formula; space group; case; functional; remark; result
H-terminated diamond(001) covered by Ti2Pd3; -; -; ML-r2SCAN; -; interfacial energy 1.7 J/m2
amorphous SiO2/HfO2 with an oxide layer of 50% Sm and 50% Y, at 10.9×10¹⁴ cations/cm²; -; -; ML-r2SCAN; "a learned potential made the glass; this method failed a lab check; the HfO2 is largely crystalline"; gate threshold voltage shift -0.45 V
Mo on AlN(000-1); -; -; ML-r2SCAN with HSE06 band edges; this method failed a lab check; Schottky barrier to the conduction band 2.5 eV
InTe2Se; P21/m, no. 11; -; ML-r2SCAN+rVV10; -; ωp 5.8 eV
Ti3Tc2Pt (01-12) surface; P-3m1, no. 164; -; ML-r2SCAN; -; workfunction 4.5 eV
ML MoS2 on a Co(0001) electrode; -; -; ML-r2SCAN+rVV10 with HSE06 band edges; this method failed a lab check; Schottky barrier to the conduction band 0.7 eV
AgScO2; R-3m, no. 166; -; ML-r2SCAN; -; r2SCAN-BTE orientationally averaged lattice thermal conductivity at 300 K in the isotopically pure limit 23 W/m·K
Sr(001) on KBr(001) (rock salt structure); -; -; ML-r2SCAN+rVV10 with HSE06 band edges; -; Schottky barrier to the conduction band 0.6 eV
Y-terminated aluminium diboride-structured YB2(0001)/Cr(110) interface; -; -; ML-r2SCAN+rVV10; this method failed a lab check; interface separation energy 3.2 J/m2
Ca3Ga2As4; C2/c, no. 15; Ga_i center; ML-HSE06; further charges may be stable; E(+/0) - E_VBM 1.0 eV
Ba4CaTe5Se2; I-42d, no. 122; -; ML-r2SCAN and r2SCAN+rVV10; -; ε∞ 7.4
a-Si24.5Mg11.8Ti1.9O56.2N5.6; -; -; ML-r2SCAN; a learned potential made the glass; ΔEf -2.7 eV per atom
NiIr2Sn3; P63/mmc, no. 194; -; ML-r2SCAN; -; bulk modulus 161 GPa
Sr2YSbO6 (111) surface; Fm-3m, no. 225; from the bulk band edges; ML-r2SCAN; -; IP 3.4 eV
Ag3BiAl4O12 (532) surface; Im-3, no. 204; from the bulk band edges; ML-r2SCAN; -; IP 6.8 eV
MgCu4Ag; F-43m; (311) surface; ML-r2SCAN; -; workfunction 4.2 eV
Dy2NiMg; P21/m, no. 11; -; ML-r2SCAN+rVV10; 4f levels left out; estimated bandgap 0.0 eV
CoPt(001) on top of NdScO3(100); -; -; ML-r2SCAN+rVV10; this method failed a lab check; work of separation per unit area 1.9 J/m2
(BrO2)VF4; Cc, no. 9; -; ML-r2SCAN+rVV10; -; hole effective mass 14 mₑ
TiO2(110) [P42/mnm] on top of TlErS2(0001); -; -; ML-r2SCAN+rVV10; this method failed a lab check; work of separation per unit area 0.3 J/m2
a-As-Te (39 at.% Te, balance As); -; -; ML-r2SCAN+rVV10; a learned potential made the glass; Young's modulus 22 GPa
Ca4NiHf3O12; P-1, no. 2; -; ML-r2SCAN; -; hole effective mass 4 mₑ
AlPaBr6Cl2; Pm; -; ML-r2SCAN+U+rVV10; -; bulk modulus 10 GPa
Zr6NiZn2; P-62m, no. 189; -; ML-r2SCAN; -; ωp 3.2 eV